- amorphous Al₀.₃₆Ti₀.₃₁Hf₀.₂₉Ca₀.₀₄O₁.₇₈: ML-r2SCAN+rVV10 (remark: a learned potential made the glass) formation energy relative to the pure elements -3.42 eV atom⁻¹
- amorphous B–C–H (30 at.% B, 26 at.% C and 44 at.% H, ρ = 2.288 g/cm³): ML-r2SCAN+rVV10 (remark: a learned potential made the glass) formation energy relative to the pure elements 0.23 eV atom⁻¹
- amorphous Ga₅Sb₆₇Se₁₄Te₁₄: ML-r2SCAN+rVV10 (remark: a learned potential made the glass) formation energy relative to the pure elements 0.01 eV atom⁻¹
- amorphous Fe59Si28Zr13: ML-r2SCAN meta-GGA (remark: a learned potential made the glass) formation energy relative to the pure elements -0.21 eV atom⁻¹
- amorphous W₀.₆₆Y₀.₂₃Sr₀.₁₁O₂.₄₃₅: ML-r2SCAN+rVV10 (remark: a learned potential made the glass) formation energy relative to the pure elements -2.68 eV atom⁻¹
- amorphous Al₆₁H₃₃O₆ (ρ = 2.123 g/cm³): ML-r2SCAN+rVV10 (remark: a learned potential made the glass) formation energy relative to the pure elements -0.28 eV atom⁻¹
- amorphous Si₀.₄₂Al₀.₃₈Na₀.₂O₁.₅₁: ML-r2SCAN+rVV10 (remark: a learned potential made the glass) formation energy relative to the pure elements -2.99 eV atom⁻¹
- amorphous Hf₀.₆₉Ca₀.₁₈Ta₀.₁₃O₁.₈₈₅: ML-r2SCAN+rVV10 (remark: a learned potential made the glass) formation energy relative to the pure elements -3.60 eV atom⁻¹